1. FeSi(110) (P2_13) with a GdScO3(100) (Pnma) overlayer: ML-r²SCAN+rVV10 with HSE06 band edges (remark: 4f levels left out) valence band offset ΔEv (positive if lower in FeSi) -3.09 eV
2. amorphous SiO2–HfO2 dielectric stack whose actinium oxide interlayer contains 3.6×10¹⁴ cations per square centimetre: ML-r²SCAN (remark: a learned potential made the glass; this method failed a lab check; the HfO2 is largely crystalline) change in threshold voltage -0.599 V